Output of a DFT surrogate for materials that may not exist (not simulated directly)

Mn6V2GaGe7 [P-1]
functional: ML-r2SCAN
shear modulus G: 69 GPa

amorphous Zr85Y15 oxide
functional: ML-r2SCAN+rVV10
remark: a learned potential made the glass
formation energy per atom: -3.70 eV/atom

glassy Ga25.2Y14.8O60
functional: ML-HSE06
remark: a learned potential made the glass
estimated E_g (with band tails): 4.51 eV

AlP/Ga0.9375In0.0625P grown on GaAs(001)
functional: ML-HSE06 + spin-orbit coupling
remark: this method failed a lab check
valence-band offset (first layer minus the second layer): -0.60 eV

a-TbO0.61N0.26/3C-SiC insulator-semiconductor interface
functional: ML-r2SCAN with hybrid band edges
remark: a learned potential made the glass; this method failed a lab check; 4f levels left out
conduction band discontinuity (insulator relative to the semiconductor): 1.26 eV

Zn2GaPN4 [Pmn2_1], neutral N monovacancy (V_N), under nitrogen-rich conditions
functional: ML-r2SCAN
E_f: 3.64 eV

Fm-3m Fe3Si(111) on Pnma TaVO5(010)
functional: ML-r2SCAN+rVV10 with HSE06 band edges
remark: this method failed a lab check
Schottky barrier to the conduction band: 0.11 eV

glassy Ta21.8Ba11.8O66.4
functional: ML-r2SCAN+rVV10
remark: a learned potential made the glass
E: 62 GPa

Te2Se [C2], Te interstitial (Te_i)
functional: ML-HSE06
remark: further charges may be stable
(0/+1) thermodynamic transition level above the valence band edge: 0.58 eV

melt-quenched amorphous iron-cobalt-tantalum-boron (36 at.% Fe, 34 at.% Co, 13 at.% Ta and 17 at.% B)
functional: ML-r2SCAN
remark: a learned potential made the glass; the modulus is about 15% above a fully relaxed glass's
E: 176 GPa

Y7Fe12Sn4IrO32 [C2]
functional: ML-r2SCAN+U
bulk elastic modulus: 153 GPa

glassy Ga15.1Zn8.9Sn8.2Hf6.6O61.2
functional: ML-r2SCAN+rVV10
remark: a learned potential made the glass
E: 121 GPa

P4Se10 [P-1]
functional: ML-r2SCAN+rVV10
hole effective mass m_h*: 2.00 m0

ZnMgP3O2N5(001) [P2_1/c], from the bulk band edges
functional: ML-r2SCAN
IP: 6.61 eV

Ra2Y4NbVS11 [C2/c]
functional: ML-r2SCAN+rVV10
formation enthalpy: -2.10 eV/atom

Pd3Ru6Sn2Nb [P-3m1]
functional: ML-r2SCAN
formation enthalpy: -0.10 eV/atom

LiAg3 [I4/mmm], (312) surface
functional: ML-RPBE
RPBE adsorption energy of O: 0.57 eV

GaAs0.75Sb0.25/GaAs0.9375Sb0.0625 on InP(110)
functional: ML-HSE06 + spin-orbit coupling
remark: this method failed a lab check
valence-band offset (first layer minus the second layer): 0.11 eV

CuSe2 contact on InAs(110)
functional: ML-r2SCAN
interface energy per unit area: 0.19 J m⁻²

glassy antimony-tellurium-sulfur (56 at.% Sb, 27 at.% Te and 17 at.% S)
functional: ML-r2SCAN with HSE06's shift
remark: a learned potential made the glass; this method failed a lab check
estimated Tauc band gap: 0.50 eV

TiC(100) (Fm-3m) contact on BaNb2O6(001) (C222_1)
functional: ML-r2SCAN+rVV10 with HSE06 band edges
remark: this method failed a lab check
Schottky barrier to the conduction band: 0.97 eV

C18H16B2F8N4 [P-1]
functional: ML-r2SCAN+rVV10
shear modulus G: 7.0 GPa

glassy Si33.8Mg2.9O48.7N14.6
functional: ML-r2SCAN
remark: a learned potential made the glass
formation energy per atom: -2.40 eV/atom

Li2O2 [P6_3/mmc], Al at the O position (Al_O)
functional: ML-HSE06
remark: further charges may be stable
(0/+1) thermodynamic transition level above the valence band edge: 1.67 eV